At the ML-DFT-r2SCAN level, Pd5Pt2Ag2 (P-1) shows a bulk modulus of 178 GPa.
According to ML-r2SCAN+U, Si3O5 (P2/c) has a bulk modulus of 52 GPa.